CrSi (No. 141) | ML-optB86b-vdW | formation energy -0.30 eV atom⁻¹
MgAlP₁₂ON₂₁ (No. 11) | ML-DFT-r2SCAN | high-frequency dielectric constant ε∞ (r2SCAN) 4.11